# Values estimated by a neural network (not simulated directly)

ML-r²SCAN run on Mg1 Ni2 Pt2 Sc2 Si1 (No. 11) finished: heat of formation = -0.85 eV/atom
ML-r2SCAN+rVV10 run on Ca1 K2 Te2 (No. 166) finished: bulk elastic modulus = 22.5 GPa
ML-r²SCAN run on SrPdIrO6 (P312) finished: shear modulus of elasticity = 40.8 GPa
ML-r²SCAN run on Be3 Ca2 Ge1 Pt4 (No. 115) finished: free-carrier plasma frequency = 4.44 eV
ML-r2SCAN with HSE06 band edges run on Ca2 S4 Ti1 (No. 62), vacancy on the S sublattice (VS), in the growth that favours it most (remark: further charges may be stable) finished: formation energy (E_F = E_g/2) = 2.29 eV
ML-r2SCAN with HSE06's shift run on amorphous La₀.₇₉Sr₀.₂₁OxNy (N/(N+O) = 0.41) (remark: a learned potential made the glass; this method failed a lab check) finished: predicted Tauc gap = 2.61 eV
ML-r2SCAN+rVV10 with HSE06 band edges run on monoclinic Ga₂O₃ (100) grown on tetragonal Dy₂O₂Te (103) (remark: 4f levels left out) finished: valence-band offset (Ga₂O₃ minus Dy₂O₂Te) = -3.41 eV
ML-HSE run on C₄H₁₀I₃NOFe (No. 19) finished: predicted band gap E_g = 3.53 eV